Calculated results with some random noise added

According to approximate DFT-HSE06, Zn on Ga's site next to a vacancy of In in InGaZnO4 (P2/m) (an ordered alloy) (remark: Zn_Ga–v_In(0) can rearrange into a lower defect; the host may rearrange around Zn_Ga–v_In(0); the host may rearrange around Zn_Ga–v_In(-1); Zn_Ga–v_In can rearrange into a lower defect) has a transition level above valence band (0/-1) of 0.59 eV.
According to approximate DFT-HSE06, a B substitutional on Ga neighboring a native N interstitial in wurtzite GaN has a transition level above valence band (0/-1) of 2.52 eV.